# Learned estimates of DFT results for materials that may not exist

Task: estimate the ML-r2SCAN + spin-orbit coupling result for Rb4IBr3 [Cmmm, No. 65].
Answer: magnitude of the conduction-band spin splitting 0.0 meV

Q: What does ML-r2SCAN + spin-orbit coupling give for Sr3B6S11(SH)2 [P-1, No. 2]?
A: The magnitude of the conduction-band spin splitting is 0.0 meV.

Task: estimate the ML-r2SCAN + spin-orbit coupling result for Sr3Ge4P6 [P2_1/m, No. 11].
Answer: magnitude of the conduction-band spin splitting 0.0 meV

Q: What does ML-r2SCAN + spin-orbit coupling give for Na3Y2ScS6 [C2/m, No. 12]?
A: The magnitude of the conduction-band spin splitting is 0.0 meV.

Q: What does ML-r2SCAN + spin-orbit coupling give for Tl2Na2ThS4 [C2/m, No. 12]?
A: The magnitude of the conduction-band spin splitting is 0.0 meV.

Task: estimate the ML-r2SCAN + spin-orbit coupling result for K2LiAlP2 [Cmce, No. 64].
Answer: magnitude of the conduction-band spin splitting 0.0 meV

Task: estimate the ML-r2SCAN + spin-orbit coupling result for C7H9ZrO2 [C2/c].
Answer: magnitude of the conduction-band spin splitting 0.0 meV

Task: estimate the ML-r2SCAN + spin-orbit coupling result for C17H17N3O2S [P21].
Answer: magnitude of the conduction-band spin splitting 0.0 meV

Q: What does ML-r2SCAN + spin-orbit coupling give for PtAu2C9N18 [P-1, No. 2]?
A: The magnitude of the conduction-band spin splitting is 0.0 meV.

Q: What does ML-r2SCAN + spin-orbit coupling give for Cs9RbH14 [I4mm, No. 107]?
A: The magnitude of the conduction-band spin splitting is 0.1 meV.

Task: estimate the ML-r2SCAN + spin-orbit coupling result for Ba2(NO3)(OH)3 [P-62m, No. 189].
Answer: magnitude of the conduction-band spin splitting 0.0 meV

Task: estimate the ML-r2SCAN + spin-orbit coupling result for RbCeAuS3 [Cmcm, No. 63].
Answer: magnitude of the conduction-band spin splitting 0.0 meV